Estimates, from a fitted model

compound | ML-estimated volume per atom [Å³]
Tb2Cd6Ge3: 21.8
TiZnC12S2O19: 15.38
SrFe12H12O8: 8.93
Fe2CuSe3: 21.0
Mg0.1Zn0.9HF: 11.31
NaBe4In3O9: 10.17
Ag6C5ClCrNO4: 15.95
Pr0.75Gd0.25Al2Si2: 20.8
GdGeGa: 20.8
HgH2Al2I2N: 23.3
BaCGe3O9: 13.72
KNa3Mo2WO8: 12.38
GdAl7O12: 9.51
GeCl3: 29.2
CaMg5Al2Zn6N10: 11.68
RbDyMg0.1Zn0.9Se3: 28.4
Cs2CuBr4O12: 17.97
MoSF3: 15.78
NdFeMg4: 22.2
YAgTeS (space group P21/c): 25.3
Sr0.7La0.3: 49.4
KFeTe2 (space group R-3m): 32.2
Fe3Ir: 12.90
C6O2NBrCl4: 18.10